Calculated results with some random noise added

compound; symmetry; system; theory; remark; result
ferroelectric orthorhombic HfO₂; -; substitutional nitrogen on the oxygen site neighboring substitutional tantalum on the hafnium site; approximate HSE06; -; binding energy (positive if they attract) (N_O(-1) + Ta_Hf(+1) → N_O–Ta_Hf(0)) 0.7 eV
wurtzite GaN; P63mc; F on N's site next to a vacancy of Ga; approximate HSE06; -; binding energy (positive if they attract) (F_N(+2) + v_Ga(0) → F_N–v_Ga(+2)) 1.73 eV
corundum (Al₂O₃); -; substitutional carbon on the aluminum site neighboring substitutional carbon on the oxygen site; approximate HSE06; a level of C_Al–C_O may be missing; binding energy (positive if they attract) (C_Al(+1) + C_O(-1) → C_Al–C_O(0)) 4.04 eV
cubic GaP; -; substitutional magnesium on the gallium site neighboring the phosphorus vacancy; approximate HSE06; "v_P(-3) can rearrange into a lower defect; v_P can rearrange into a lower defect; a lower state of v_P(-3) may be missing"; binding energy (positive if they attract) (Fermi level at the conduction band's bottom) -0.36 eV
zinc-blende GaAs; F4̄3m, No. 216; zinc interstitial migration, q=+2; approximate HSE06; -; migration barrier (in all three dimensions) 0.68 eV
fluorite-type CaF₂; Fm3̄m, No. 225; silicon interstitial migration, q=+4; approximate r2SCAN; "8 of the search's elastic bands or relaxations gave no result, which could hide a lower path; r2SCAN's barrier changed by -0.53 eV from the smaller supercell to the larger, so it may not be converged in the cell's size; Not every hop of the path was converged in the final supercell; The lowest form's or the saddle's largest moves, in the smaller cell and then in HSE06, add up to over 0.8 Å, so HSE06's value is less sure"; migration barrier (in all three dimensions) 1.51 eV
hexagonal La₂O₃; P3̄m1, No. 164; bromine interstitial migration, q=-1; approximate r2SCAN; -; migration barrier (within the (0 0 1) plane) 0.89 eV
ZrHfO₄; Pc, No. 7; substitutional tungsten on the hafnium site neighboring the oxygen vacancy, long-range-ordered alloy; approximate HSE06; "some electrons of W_Hf–v_O(-3) may be the host's own; some electrons of W_Hf–v_O(-4) may be the host's own"; transition level above valence band (-3/-4) 5.14 eV
rhombohedral TaLiO₃; R3c, No. 161; ruthenium interstitial migration, q=+2; approximate r2SCAN; -; migration barrier (in all three dimensions) 3.04 eV
baddeleyite (ZrO₂); -; substitutional chlorine on the oxygen site neighboring substitutional strontium on the zirconium site; approximate HSE06; -; transition level above valence band (+4/+3) 0.6 eV
wurtzite AlN; -; substitutional germanium on the aluminum site neighboring the aluminum vacancy; approximate HSE06; v_Al can rearrange into a lower defect; binding energy (positive if they attract) (Ge_Al(+1) + v_Al(+1) → Ge_Al–v_Al(+2)) -0.91 eV
bulk 2H-MoS₂; P6₃/mmc, No. 194; boron interstitial migration, q=+1; approximate r2SCAN; -; migration barrier (within the (0 0 1) plane) 0.17 eV